These calculated values have been blurred a little, so none is exact.

The grain boundary segregation free energy for Hf dissolved in Ag at 800 K, according to approximate DFT-r2SCAN, is 0.0 eV.
The approximate DFT-r2SCAN prediction for the grain boundary segregation free energy of Ni dissolved in Cu at 400 K is about 0.06 eV.
Using approximate DFT-r2SCAN, we find that the grain boundary segregation free energy for Si dissolved in Ni at 750 K is about -0.38 eV.
Based on approximate DFT-r2SCAN, the grain boundary segregation free energy for Ir dissolved in Al at 850 K is estimated at about -0.84 eV.
If you need the grain boundary segregation free energy for Pb dissolved in Ru at 400 K, approximate DFT-r2SCAN gives about -0.69 eV.
For reference, the approximate DFT-r2SCAN grain boundary segregation free energy for Pd in Rh at 450 K is about -0.60 eV.
Q: What is the approximate DFT-r2SCAN grain boundary segregation free energy for Y dissolved in Ru at 700 K? A: -0.86 eV.
When Ir dissolved in Ag at 550 K is treated with approximate DFT-r2SCAN, the grain boundary segregation free energy is -0.14 eV.
If approximate DFT-r2SCAN is used for O dissolved in W at 700 K, the resulting grain boundary segregation free energy is about -3.2 eV.
For a system consisting of C dissolved in Pd at 900 K, the approximate DFT-r2SCAN grain boundary segregation free energy is -0.26 eV.
Evaluating the grain boundary segregation free energy for La dissolved in Ni at 900 K with approximate DFT-r2SCAN gives about -2.40 eV.
In approximate DFT-r2SCAN, the grain boundary segregation free energy associated with B dissolved in Rh at 700 K is about -1.06 eV.
Q: What is the approximate DFT-r2SCAN grain boundary segregation free energy for nitrogen in hexagonal close-packed cobalt at 700 K? A: -0.24 eV.
With exchange and correlation described by approximate DFT-r2SCAN, the grain boundary segregation free energy for Sn dissolved in Ta at 400 K is -0.52 eV.
Q: What is the approximate DFT-r2SCAN grain boundary segregation free energy for I dissolved in W at 700 K? A: -2.6 eV.
Next is In dissolved in Ag at 750 K, where approximate DFT-r2SCAN puts the grain boundary segregation free energy at about 0.05 eV.
Modelling vanadium dissolved in Mo at 500 K with approximate DFT-r2SCAN, one finds that the grain boundary segregation free energy is about -0.21 eV.
